Estimated by a model fitted to DFT

- monoclinic HfO2, Ni_i defect next to N on the O sublattice: estimated HSE06 (remark: shallow levels aren't counted) -2/-3 thermodynamic level (from VBM) 5.66 eV
- 2H-MoS2 [P63/mmc], nearest-neighbor pair of a N interstitial and Hf substituting for Mo: estimated HSE06 (remark: shallow levels aren't counted) transition level above valence band (0/-1) 0.26 eV
- beta-Ga2O3 [C2/m], substitutional W on the Ga site paired with Ti on the Ga sublattice at nearest-neighbour distance: ML-estimated HSE06 (remark: shallow levels aren't counted) transition level above valence band (+3/+2) 2.06 eV
- rock-salt TiC, Ni_Ti–V_Ti complex: ML-predicted r2SCAN migration barrier 4.72 eV
- wurtzite AlN, complex of a Mn atom occupying an Al site and interstitial N: ML-predicted HSE06 (remark: shallow levels aren't counted) energy of the 0/-1 transition below the conduction band bottom 2.83 eV
- wurtzite GaN, Ti on Ga's site next to interstitial Ni: ML-estimated HSE06 binding energy of the neutral pair 0.44 eV
- cubic BAs [F-43m], F on As's site next to Fe on B's site: ML-estimated HSE06 binding energy at E_F = the valence band's top 1 eV
- InGaZnO4 [P2/m], nearest-neighbour pair of Fe substituting for Ga and Sn at a site normally held by Zn, an ordered alloy: ML-predicted HSE06 binding energy (positive if they attract) (Fe_Ga(-1) + Sn_Zn(+2) → Fe_Ga–Sn_Zn(+1)) 0.84 eV
- monoclinic ZrO2, In_Zr-S_O complex: estimated HSE06 (remark: shallow levels aren't counted) energy of the +5/+3 transition above the valence band top 1.11 eV
- bixbyite In2O3 [Ia-3], substitutional Fe on the In site with S on the O sublattice as its nearest neighbour: ML-HSE06 association energy for Fe_In(0) + S_O(+1) → Fe_In–S_O(+1) 1.22 eV
- SnO2, I on interstitial sites in charge state +3, rutile: ML-HSE06 hopping barrier for long-range diffusion 1.31 eV
- 4H-SiC, Be on the C sublattice immediately neighbouring F at an interstitial site: surrogate HSE06 fixed-charge binding energy (q = +1) 3.2 eV